Estimates, from a fitted model

For each compound: ML-estimated band gap [eV]; ML-estimated energy of formation [eV atom⁻¹]; ML-estimated heat conductivity [W m⁻¹ K⁻¹]
H2Ca(CO3)2, 6.9, -1.83, 2.0
CuBi(PBr3)2, 1.8, -0.49, 0.66
Ca3NiIrO6, 0.67, -2.28, 2.8
Rb2ZrBr6, 3.4, -1.91, 0.58
Sr3ZrRu2O9, 0.74, -2.60, 2.2
RbIn0.97Y0.03Te3O8, 3.9, -1.44, 1.2
CaSr2SO6, 5.5, -2.83, 2.1
Cu0.05Co0.95O1.95, 1.1, -0.97, 16
cubic Ca1.6Ba0.4ScTaO6 (No. 225), 4.5, -3.54, 3.0
Ta2Cu2O6F, 2.5, -2.37, 2.3
InSb2O4Cl, 2.8, -1.57, 1.8
CsMgGaS3, 3.9, -1.45, 1.2
Tb3MoO6F3, 3.3, -3.51, 1.8
As2Cs4EuS8, 1.8, -1.18, 0.76
Ca6ZrS7.8Se0.2, 2.9, -2.30, 2.5
Na2ZnGeS4, 3.2, -1.01, 1.6
Ba0.66Ca0.34O, 4.7, -3.00, 2.0
Si0.99Ge0.01, 1.1, -0.07, 64
orthorhombic Cr4Bi1.95Sb0.05O9 (No. 55), 1.8, -1.96, 2.9
CaTa1.8Nb2.2O11, 3.8, -3.10, 2.1
Pnma Rb2TeS3, 2.3, -0.84, 0.69
CoMn(SiO3)2, 3.8, -2.58, 3.6
Sr0.7Ir0.3TlPS4, 2.3, -0.86, 0.63
RbAlLaP2HS9, 3.4, -1.08, 0.9
CaNdAgTe3, 1.4, -1.33, 0.9
MgSb2S0.8Se3.2, 1.2, -0.59, 0.9
RbB5PbO9, 3.1, -2.44, 2.4
Bi2Te2.98Se0.02, 0.17, -0.16, 1.4
MoS1.88Se0.12, 1.8, -0.97, 43
Li2SnSbBi, 0.10, -0.37, 1.5
YLu2BrO4, 5.5, -3.65, 3.6
In6.7Ga0.3AlAs8, 0.72, -0.33, 6.0